Values estimated by a neural network for possibly hypothetical materials

According to ML-r2SCAN meta-GGA, LuYMn4 (space group I-4m2) has a bulk modulus B of 58 GPa.

At the ML-r2SCAN+rVV10 level, LaBi7Se8Br7Cl (space group R3m) shows a bulk modulus B of 23.9 GPa.